Properties predicted by machine learning for possibly hypothetical materials (not calculations).

| Crystal | Space group | Theory | Estimated bandgap [eV] |
|---|---|---|---|
| Ca₂Hf₃MgAl₆O₁₈ | P1̄ | ML-DFT-r2SCAN | 5.39 |
| La₂CoRhO₆ | R3̄ | ML-DFT-r2SCAN | 0.45 |
| Mg₂TaO₄ | Cm | ML-DFT-r2SCAN | 0.87 |
| Rb₂AgNbSe₄ | Fddd | ML-r²SCAN+rVV10 | 2.02 |